Surrogate-model predictions

Q: What does surrogate HSE06 give for the Fe_Al-La_Al pair in α-Al2O3 (remark: shallow levels aren't counted)?
A: The transition level above valence band (+3/+2) is 0.05 eV.